Q: What does ML-r2SCAN+rVV10 and r2SCAN give for In2AlP3 (Cc)?
A: The effective longitudinal optical phonon frequency is 44 meV.

Task: estimate the ML-r2SCAN meta-GGA result for niobium pentoxide (C2/m, no. 12).
Answer: effective longitudinal optical phonon frequency 86 meV